Estimated by a model fitted to DFT

crystal; method; remark; work of separation W_sep [J/m²]
orthorhombic PtSi(100) with a hexagonal Ti₃Al(101̄0) overlayer; ML-predicted r2SCAN+rVV10; -; 3.97
cubic InAs(110) with a hexagonal AlB₂(101̄2) overlayer; ML-predicted r2SCAN+rVV10; this method failed a lab check: work of separation; 1.37
SnSe(100) (Pnma) with a tetragonal TiH₂(112) overlayer; ML-predicted r2SCAN+rVV10; this method failed a lab check: work of separation; 0.93
Fddd TiSi2(001) on Fdd2 PtF4(010); ML-predicted r2SCAN+rVV10; this method failed a lab check: work of separation; 4.15
Pm-3m SmRh(111) on Pnnm PtGe2(010); ML-predicted r2SCAN+rVV10; -; 2.94
orthorhombic DyCl₃(001) with a cubic NaCl(100) overlayer; ML-predicted r2SCAN+rVV10; -; 0.15
orthorhombic Zr₃AlN(001) with a hexagonal TaB₂(101̄2) overlayer; ML-predicted r2SCAN+rVV10; -; 3.71
cubic TmTl(111) with a hexagonal NbSe₂(0001) overlayer; ML-predicted r2SCAN+rVV10; -; 1.97
orthorhombic Cu₃Al(100) with a trigonal Sb₂Te(0001) overlayer; ML-predicted r2SCAN+rVV10; -; 1.16
Fm-3m Al(111) on Fm-3m SrO(100); ML-predicted r2SCAN+rVV10; this method failed a lab check: work of separation; 1.04
cubic CdSe(110) with a tetragonal Ga₂AsP(100) [zincblende (110)] overlayer; ML-predicted r2SCAN+rVV10; -; 0.59
trigonal CaCd₂As₂(101̄1) with a hexagonal AuSn(101̄0) overlayer; ML-predicted r2SCAN+rVV10; this method failed a lab check: work of separation; 0.8